Estimates for ideal, clean interfaces

* interface between palladium(001) and lead tungstate (001): ML-predicted r2SCAN+rVV10 (remark: this method failed a lab check: a work of adhesion's change between two substrates) separation work 0.94 J/m2
* cubic cesium hydride (100) with a tetragonal niobium tetratelluride (110) overlayer: ML-predicted r2SCAN+rVV10 (remark: this method failed a lab check: work of separation) ideal work of separation (W_sep) 0.21 J/m2
* C54 RuAl2(111) with an orthorhombic disilicon dinitride oxide (010) overlayer: ML-predicted r2SCAN+rVV10 ideal work of separation (W_sep) 2.46 J/m2
* cubic rubidium fluoride (100) with a tetragonal tin(IV) fluoride (001) overlayer: ML-predicted r2SCAN+rVV10 ideal work of separation (W_sep) 0.2 J/m2
* Cu(001) on NbN(110) (rock salt structure): ML-predicted r2SCAN+rVV10 (remark: this method has passed no lab check, and failed one on pairs that react) separation work 2.97 J/m2
* body-centered cubic sodium(110) with an orthorhombic platinum digermanide (110) overlayer: ML-predicted r2SCAN+rVV10 ideal work of separation (W_sep) 1.16 J/m2
* Fm-3m YSb(100) on Fm-3m Co2MnGe(110): ML-predicted r2SCAN+rVV10 ideal work of separation (W_sep) 2.03 J/m2
* Pm-3m BaMoO3(111) on I41/amd BaCu2O2(100): ML-predicted r2SCAN+rVV10 (remark: this method failed a lab check: work of separation) ideal work of separation (W_sep) 1.61 J/m2